{"compound": "amorphous SiO2/HfO2 with an oxide layer of 50% Mg and 50% Po", "method": "ML-r2SCAN meta-GGA", "remark": "a learned potential made the glass; this method failed a lab check; the HfO2 is largely crystalline", "threshold voltage shift ΔV_th [V]": -0.691}
{"compound": "amorphous SiO2/HfO2 interface modified by an oxide layer of 50 at.% Al and 50 at.% Ge on a cation basis", "method": "ML-r2SCAN meta-GGA", "remark": "a learned potential made the glass; this method failed a lab check; the HfO2 is largely crystalline", "threshold voltage shift ΔV_th [V]": 0.121}
{"compound": "amorphous SiO2–HfO2 dielectric stack whose Eu–La–O interlayer contains 3.6×10¹⁴ cations per square centimetre (50% Eu and 50% La)", "method": "ML-r2SCAN meta-GGA", "remark": "a learned potential made the glass; this method failed a lab check; the HfO2 is largely crystalline", "threshold voltage shift ΔV_th [V]": -0.547}
{"compound": "amorphous SiO2/HfO2 interface modified by an oxide layer of 50 at.% Ca and 50 at.% Te on a cation basis", "method": "ML-r2SCAN meta-GGA", "remark": "a learned potential made the glass; this method failed a lab check; the HfO2 is largely crystalline", "threshold voltage shift ΔV_th [V]": -0.746}
{"compound": "amorphous SiO2/HfO2 with an oxide layer of 50% Eu and 50% Pm", "method": "ML-r2SCAN meta-GGA", "remark": "a learned potential made the glass; this method failed a lab check; the HfO2 is largely crystalline", "threshold voltage shift ΔV_th [V]": -0.494}
{"compound": "amorphous SiO2/HfO2 with an oxide layer of 75% Lu and 25% Be", "method": "ML-r2SCAN meta-GGA", "remark": "a learned potential made the glass; this method failed a lab check; the HfO2 is largely crystalline", "threshold voltage shift ΔV_th [V]": -0.202}
{"compound": "amorphous SiO2/HfO2 interface modified by an oxide layer of 75 at.% Al and 25 at.% V on a cation basis", "method": "ML-r2SCAN meta-GGA", "remark": "a learned potential made the glass; this method failed a lab check; the HfO2 is largely crystalline", "threshold voltage shift ΔV_th [V]": 0.123}
{"compound": "amorphous SiO2/HfO2 interface modified by an oxide layer of 50 at.% Li and 50 at.% Y on a cation basis", "method": "ML-r2SCAN meta-GGA", "remark": "a learned potential made the glass; this method failed a lab check; the HfO2 is largely crystalline", "threshold voltage shift ΔV_th [V]": -0.668}
{"compound": "amorphous SiO2–HfO2 dielectric stack whose Nd–C–O interlayer contains 3.6×10¹⁴ cations per square centimetre (50% Nd and 50% C)", "method": "ML-r2SCAN meta-GGA", "remark": "a learned potential made the glass; this method failed a lab check; the HfO2 is largely crystalline", "threshold voltage shift ΔV_th [V]": -0.520}
{"compound": "amorphous SiO2/HfO2 interface modified by an oxide layer of 50 at.% V and 50 at.% W on a cation basis", "method": "ML-r2SCAN meta-GGA", "remark": "a learned potential made the glass; this method failed a lab check; the HfO2 is largely crystalline", "threshold voltage shift ΔV_th [V]": -0.216}
{"compound": "a-SiO2/SmO_x/a-HfO2 (3.6×10¹⁴ Sm atoms/cm² in the interlayer)", "method": "ML-r2SCAN meta-GGA", "remark": "a learned potential made the glass; this method failed a lab check; the HfO2 is largely crystalline", "threshold voltage shift ΔV_th [V]": -0.492}
{"compound": "amorphous SiO2/HfO2 interface modified by an oxide layer of 50 at.% B and 50 at.% Na on a cation basis", "method": "ML-r2SCAN meta-GGA", "remark": "a learned potential made the glass; this method failed a lab check; the HfO2 is largely crystalline", "threshold voltage shift ΔV_th [V]": -1.098}
{"compound": "amorphous SiO2/HfO2 with an oxide layer of 50% Mo and 50% Pm", "method": "ML-r2SCAN meta-GGA", "remark": "a learned potential made the glass; this method failed a lab check; the HfO2 is largely crystalline", "threshold voltage shift ΔV_th [V]": -0.354}
{"compound": "amorphous SiO2/HfO2 interface modified by an oxide layer of 75 at.% Ti and 25 at.% Ag on a cation basis", "method": "ML-r2SCAN meta-GGA", "remark": "a learned potential made the glass; this method failed a lab check; the HfO2 is largely crystalline", "threshold voltage shift ΔV_th [V]": -0.377}
{"compound": "amorphous SiO2/HfO2 interface modified by an oxide layer of 75 at.% Sr and 25 at.% Zr on a cation basis", "method": "ML-r2SCAN meta-GGA", "remark": "a learned potential made the glass; this method failed a lab check; the HfO2 is largely crystalline", "threshold voltage shift ΔV_th [V]": -0.946}
{"compound": "amorphous SiO2/HfO2 interface modified by an oxide layer of 75 at.% B and 25 at.% Dy on a cation basis", "method": "ML-r2SCAN meta-GGA", "remark": "a learned potential made the glass; this method failed a lab check; the HfO2 is largely crystalline", "threshold voltage shift ΔV_th [V]": -0.230}